Estimates, from a fitted model

For each compound: ML-estimated C11 [GPa]; ML-estimated coefficient of thermal conductivity [W/mK]; ML-estimated formation enthalpy [eV/atom]; ML-estimated shear modulus G [gigapascals]; ML-estimated volume per atom [Å³]
C<sub>0.05</sub>Si<sub>2.95</sub>N<sub>4</sub>: 408, 43, -1.2, 127, 10.72
SeCl<sub>6</sub>: 13.1, 1.3, -0.31, 4.75, 27.6
Ga<sub>2</sub>Mo<sub>5</sub>P: 360, 13, -0.26, 100, 14.59
ZnSe0.09S0.91: 111, 8, -1.0, 32.6, 20.0
Ir<sub>0.7</sub>Os<sub>0.3</sub> (P6<sub>3</sub>/mmc): 685, 100, -0.03, 242, 14.01
FeSnCu<sub>2</sub> (Fm-3m): 142, 31, 0.03, 42.7, 13.88
Ta<sub>0.77</sub>W<sub>0.23</sub>: 314, 50, -0.05, 81, 17.48
Ba<sub>3</sub>Sr<sub>4</sub>Ta<sub>2</sub>As<sub>2</sub>O<sub>17</sub>: 145, 1.2, -3.0, 44.7, 15.48
InAsO<sub>4</sub> (P3<sub>1</sub>21): 95, 7.3, -1.7, 28.2, 13.59
FZn<sub>3</sub>: 126, 45, -0.9, 32.1, 13.94
Rb2PtBr6: 20.5, 0.65, -1.2, 7.0, 31.6
Al0.632Co6.32Si0.168W0.88: 285, 16, -0.11, 98, 11.50
Al<sub>0.2781</sub>In<sub>0.6489</sub>Te: 39.4, 0.76, -0.44, 15.9, 30.6
Pr3Ti29Si4B10: 249, 8, -0.52, 82, 15.26
Br<sub>3</sub>Pb: 23.9, 0.47, -0.78, 6.6, 32.8
ZnMo3F20: 28.4, 1.2, -2.5, 11.3, 14.16